# Predictions of a model fitted to DFT for known or invented materials (not first-principles results)

Compound & Space group & Theory & Hole mass (along c) [m_e] \\
\hline
C8H6Te5Zn & C2/c & ML-r²SCAN+rVV10 & 0.82 \\
Zn2VIO7 & Pc & ML-r2SCAN meta-GGA & 4.4 \\
Mg2OsH4 & Cmcm & ML-r2SCAN meta-GGA & 0.58 \\
Sc5AgS8 & C2/c & ML-r2SCAN meta-GGA & 1.37 \\
SrNd2CoS5 & I4/mcm & ML-r2SCAN meta-GGA & 1.25 \\
TlSr2MoO6 & C2/m & ML-r2SCAN meta-GGA & 1.77 \\
AlSbF6 & R-3 & ML-r2SCAN meta-GGA & 2.89 \\
BaCeCuS3 & P4/n & ML-r²SCAN+rVV10 & 27.4 \\
Sb2OS2 & Cmc21 & ML-r²SCAN+rVV10 & 0.66 \\
Ca2BiAlS5 & Cmc2_1 & ML-r2SCAN meta-GGA & 0.79 \\
MgZnBe4N4 & R3m & ML-r2SCAN meta-GGA & 7.7 \\
GeNd2CoS5 & I4/mcm & ML-r2SCAN meta-GGA & 1.51 \\
PbBPO5 & P4/mbm & ML-r2SCAN meta-GGA & 1.04 \\
BiYSe3 & R3m & ML-r²SCAN+rVV10 & 0.58 \\
Ca2SnPdO6 & Pban & ML-r2SCAN meta-GGA & 3.7 \\
Ru2H9LiN2O2 & P2_1/c & ML-r²SCAN+rVV10 & 4.3 \\